These calculated values have been blurred a little, so none is exact

monoclinic Ga2O3, complex of substitutional tin on the gallium sublattice and zinc substituting for gallium by approximate HSE06 -> binding energy for E_F pinned at the conduction band's bottom 0.57 eV
zinc-blende GaAs, As_Ga-H_i complex by approximate HSE06 -> binding energy when E_F lies at the conduction band's bottom 1.4 eV
In2O3 (Ia-3), interstitial Br diffusion, bixbyite, charge -1 by approximate r2SCAN (remark: In r2SCAN a form with the displaced host atom further from the guest, or the host further rearranged, lies up to 0.3 eV below the lowest compact form) -> migration barrier (in all three dimensions) 1.7 eV
polar orthorhombic HfO2, C on O's site next to Si on Hf's site by approximate HSE06 -> ε(+1/-2) above the valence band maximum 3.92 eV
GaN, vacancy-mediated Be_Ga (V_Ga partner) with charge -4, wurtzite by approximate r2SCAN (remark: The guest and the vacancy have formal charges of one sign, so they may repel, and be kept together only by the definition) -> migration energy (within the (0 0 1) plane) 2.16 eV
anatase TiO2, complex of Mg on the Ti sublattice and one N atom in place of a host O atom at nearest-neighbour separation by approximate HSE06 (remark: Mg_Ti–N_O(+5) has rearranged away from the named sites; Mg_Ti–N_O(+5) may not be converged) -> transition level above valence band (+5/+2) 2.21 eV
monoclinic ZrO2, Ti substituting for Zr directly beside a vacancy left by a missing Zr atom by approximate HSE06 (remark: some electrons of Ti_Zr–v_Zr(-5) may be the host's own; Ti_Zr–v_Zr(-5) may not be converged; Ti_Zr–v_Zr can rearrange into a lower defect) -> E_C − ε(-4/-5) 0.46 eV
θ-Al2O3, Ga_Al-H_i pair by approximate HSE06 -> binding energy (positive if they attract) (Ga_Al(0) + H_i(-1) → Ga_Al–H_i(-1)) 0.07 eV